Throughout this document, values are a machine-learned model's estimates of what the named functional would produce, not calculations or measurements. Some random noise has been added.

For reference, the ML-r2SCAN+rVV10 relaxed separation work for C-ended W₂C(110) covered first with 8.8 atoms/nm² of nitrogen and then with TiN(001) (remark: this method has passed no lab check, and failed one on pairs that react) is about 2.0 J m⁻².
Q: What is the ML-r2SCAN+rVV10 relaxed work of adhesion for polar orthorhombic hafnia-structured HfO₂(210) coated with Pd(001), with 3.5 atoms of hydrogen per square nanometre at the boundary (remark: this method failed a lab check: a work of adhesion's change between two substrates)? A: 1.3 J m⁻².
For the Nb(110)/CaF₂(111) stack with oxygen at an areal density of 3.1 nm^-2 between the layers (remark: not checked against measurements), ML-r2SCAN gives the relaxed separation work as about 0.5 J m⁻².
We report the ML-r2SCAN+rVV10 interfacial work of separation for Os(0001)/B-ended NbB₂(0001) with a sheet density of 3.4e14 boron atoms per cm² between film and substrate (remark: this method has passed no lab check, and failed one on pairs that react) as 3.94 J m⁻².
The interfacial work of separation (both surfaces relaxed, impurity retained by the one that binds it more strongly) that ML-r2SCAN+rVV10 assigns to a layer of W(110) on a substrate of LaPO₄(010) with fluorine at an areal density of 4.6 nm^-2 sandwiched between them (remark: this method failed a lab check: a work of adhesion's change between two substrates) is about 1.4 J m⁻².
ML-r2SCAN+rVV10 puts the work of separation for the Bi(0001)/W-ended W₂B(001) interface after the addition of 13.0 fluorine atoms per square nanometre (remark: this method has passed no lab check, and failed one on pairs that react) at 0.6 J m⁻².
The entry for the Cu(111)/MoSi-ended Mo₃Si(001) interface with 0.65 ML of nitrogen (remark: not checked against measurements) records the ML-r2SCAN relaxed separation work as 1.73 J m⁻².
Turning to Ir(001) on TiN(001) with 0.55 ML of manganese between them (remark: not checked against measurements), the ML-r2SCAN film-substrate work of separation (including relaxation, with the impurity remaining on the surface where it is more stable) amounts to 2.8 J m⁻².
The table lists the ML-r2SCAN+rVV10 interfacial work of separation (both surfaces relaxed, impurity retained by the one that binds it more strongly) for the Ir(111)-on-La₂O₃(0001) interface carrying boron at 7.5 atoms per nm² (remark: this method failed a lab check: a work of adhesion's change between two substrates) as 2.4 J m⁻².
With exchange and correlation described by ML-r2SCAN+rVV10, the interfacial work of separation (both surfaces relaxed, impurity retained by the one that binds it more strongly) for Sb(0001)/NiSi(111) with 0.57 ML of titanium between film and substrate (remark: this method has passed no lab check, and failed one on pairs that react) is 1.81 J m⁻².
Next is Pd₂Si(10-11) covered first with an amount of chlorine equivalent to 2/3 ML and then with Ta(110) (remark: this method has passed no lab check, and failed one on pairs that react), where ML-r2SCAN+rVV10 puts the relaxed work of separation (cost per unit area of detaching the film, with the impurity on the more favourable face) at 0.65 J m⁻².
The ML-r2SCAN value of the relaxed work of separation (impurity left on the energetically preferred surface) for the Cr(110)-on-baddeleyite-structured ZrO₂(111) interface carrying hydrogen at a coverage of 1/4 ML (remark: not checked against measurements) is about 1.76 J m⁻².
This section concerns an interface holding an amount of hydrogen equivalent to 0.43 ML between Mo(110) and W₂C(111) (remark: not checked against measurements), whose work of separation (relaxed separated slabs minus the joined interface, per unit area, with the impurity on its preferred side) in ML-r2SCAN is 3.2 J m⁻².
Within ML-r2SCAN, the relaxed adhesion energy (work per area to split the interface, minimized over which surface keeps the impurity) for Pb(001) on Mo₂C(111) with chlorine at a dose of 6.8e14 cm^-2 where the two meet (remark: not checked against measurements) comes to 0.02 J m⁻².
If you need the impurity-modified work of separation for a layer of Bi(0001) on a substrate of Sc-ended ScB₂(0001) with 4.5 sulfur atoms per square nanometre sandwiched between them (remark: this method has passed no lab check, and failed one on pairs that react), ML-r2SCAN+rVV10 gives about 0.4 J m⁻².
The ML-r2SCAN functional places the relaxed adhesion energy (work per area to split the interface, minimized over which surface keeps the impurity) for Pb(111) on MoSi₂(001) with fluorine at 2/3 monolayer coverage trapped beneath the film (remark: not checked against measurements) at 0.40 J m⁻².
